Machine-learning estimates, not calculations

Task: estimate the surrogate r2SCAN+rVV10 result for strontium sulfide (100)/chromium(III) chloride (0001).
Answer: work of separation W_sep 0.26 J m-2